Compound & Theory & Remark & Electron barrier from the first layer into the second [eV] \\
\hline
junction between Si₁₋ₓGeₓ (x = 0.65625) and AlAs, coherently strained to (001)-oriented GaAs & ML-HSE06 with spin–orbit coupling & this method failed a lab check & 0.07 \\
junction between Al₀.₇₅Ga₀.₂₅As₀.₃₇₅P₀.₄₃₇₅Sb₀.₁₈₇₅ and Si₁₋ₓGeₓ (x = 0.75), coherently strained to (001)-oriented Si & ML-HSE06 with spin–orbit coupling & this method failed a lab check & 0.16 \\